A fitted model's guesses for known or invented materials (not simulated directly).

ML-r²SCAN+rVV10 predicts that amorphous Ag5Ge16Si12Se67 (at.%) (remark: a learned potential made the glass) has an E_form of -0.21 eV/atom.
ML-r²SCAN+rVV10 predicts that amorphous (ZrO2)0.459(P2O5)0.14(HfO2)0.268(Ta2O5)0.134 (remark: a learned potential made the glass) has an E_form of -3.25 eV/atom.
ML-r²SCAN+rVV10 predicts that amorphous (ZrO2)0.84(MgO)0.16 (remark: a learned potential made the glass) has an E_form of -3.58 eV/atom.
ML-r²SCAN+rVV10 gives amorphous Nb79La21 oxide (remark: a learned potential made the glass) an E_form of -3.06 eV/atom.
ML-r²SCAN+rVV10 gives amorphous (ZnO)0.508(MgO)0.434(Ga2O3)0.058 (remark: a learned potential made the glass) an E_form of -2.11 eV/atom.
ML-r²SCAN+rVV10 predicts that amorphous Al0.58Si0.42O0.167N1.028 (remark: a learned potential made the glass) has an E_form of -1.49 eV/atom.
ML-r²SCAN+rVV10 gives amorphous Ge36Te26Se38 (at.%) (remark: a learned potential made the glass) an E_form of -0.09 eV/atom.
ML-r²SCAN+rVV10 predicts that amorphous Si0.72Y0.17W0.11O1.077N0.632 (remark: a learned potential made the glass) has an E_form of -2.29 eV/atom.
ML-r²SCAN+rVV10 gives amorphous (Y2O3)0.316(SiO2)0.5(HfO2)0.184 (remark: a learned potential made the glass) an E_form of -3.52 eV/atom.
ML-r²SCAN+rVV10 gives amorphous Si17C36O13H34 (at.%, mass density 2.309 g cm⁻³) (remark: a learned potential made the glass) an E_form of -0.44 eV/atom.
ML-r²SCAN+rVV10 gives amorphous (ZnO)0.38(WO3)0.34(GeO2)0.28 (remark: a learned potential made the glass) an E_form of -1.93 eV/atom.
ML-r2SCAN meta-GGA gives amorphous Fe37Co28Nb10B25 (at.%) (remark: a learned potential made the glass) an E_form of -0.03 eV/atom.